Neural-network predictions for possibly hypothetical materials (not calculations)

tetragonal sodium tin selenide (Na3Sn7Se10) (P4/mmm, #123), (110) surface by ML-r2SCAN -> work function Φ 4.52 eV
cubic Zr-Rh-Zn compound ZrRhZn4 (F-43m, #216), (100) surface by ML-r2SCAN -> work function Φ 4.31 eV
FeCo2Al4 (P4/mmm), (113) surface by ML-r2SCAN -> work function Φ 4.51 eV
monoclinic lithium calcium rhodium carbide (Li2Ca3RhC16) (C2/m, #12), (110) surface by ML-r2SCAN -> work function Φ 3.08 eV
tetragonal Zr-Zn-Sn compound Zr2Zn2Sn (P4/mbm, #127), (210) surface by ML-r2SCAN -> work function Φ 4.17 eV
monoclinic Co-Ru-Ir compound CoRuIr3 (C2/m, #12), (010) surface by ML-r2SCAN+rVV10 -> work function Φ 5.09 eV
cubic scandium indium gallium boride (Sc6InGaB2) (Fm-3m, #225), (100) surface by ML-PBEsol -> work function Φ 3.53 eV
hexagonal SrCa2Yb2Mg4As6 (P-6m2, #187), (10-10) surface by ML-r2SCAN+rVV10 -> work function Φ 2.84 eV
tetragonal Ba-Sr-Zn compound BaSrZn (I4mm, #107), (100) surface by ML-r2SCAN -> work function Φ 2.68 eV
tetragonal Ca-Ag-In compound CaAgIn6 (P4/mmm, #123), (113) surface by ML-r2SCAN -> work function Φ 4.01 eV
tetragonal Ru-Pt-Ba compound RuPtBa2 (P4/mmm, #123), (110) surface by ML-r2SCAN -> work function Φ 2.19 eV
hexagonal Zr5Ge3C (P6_3/mcm, #193), (11-20) surface by ML-r2SCAN -> work function Φ 4.36 eV
Ag2Ga3Al6 (R-3m), (10-17) surface by ML-r2SCAN -> work function Φ 4.18 eV
tetragonal scandium zirconium cobalt boride (Sc2ZrCo5B2) (P4/mbm, #127), (310) surface by ML-r2SCAN -> work function Φ 3.89 eV
tetragonal zirconium niobium nitride (ZrNb4N4) (I4/m, #87), (114) surface by ML-r2SCAN+rVV10 -> work function Φ 3.09 eV
Ta6Nb (R-3), (10-11) surface by ML-r2SCAN -> work function Φ 3.93 eV
tetragonal Pd5SiBi (P4/mmm, #123), (110) surface by ML-r2SCAN -> work function Φ 4.42 eV
cubic Pd-Mn-Au compound Pd2MnAu (Fm-3m, #225), (111) surface by ML-r2SCAN -> work function Φ 4.53 eV
orthorhombic lanthanum platinum boride (La2Pt5B4) (Fmmm, #69), (011) surface by ML-r2SCAN -> work function Φ 3.57 eV
orthorhombic vanadium osmium boride (V2OsB2) (Pnnm, #58), (120) surface by ML-r2SCAN -> work function Φ 4.82 eV
hexagonal holmium lutetium boride (HoLuB4) (P6/mmm, #191), (10-11) surface by ML-r2SCAN -> work function Φ 3.16 eV
Ta5As4 (I4/m), (310) surface by ML-r2SCAN -> work function Φ 3.99 eV
hexagonal Pt-Al compound PtAl5 (P6/mmm, #191), (21-32) surface by ML-PBEsol -> work function Φ 4.28 eV
tetragonal titanium beryllium silicide (Ti5BeSi2) (I4/mcm, #140), (001) surface by ML-r2SCAN -> work function Φ 3.99 eV